Properties predicted by machine learning for known or invented materials (not calculations)

At the ML-r2SCAN+rVV10 level, glassy Ge–Sb–Te (8 at.% Ge, 7 at.% Sb and 85 at.% Te) (remark: a learned potential made the glass) shows a density of 5.69 g/cm³.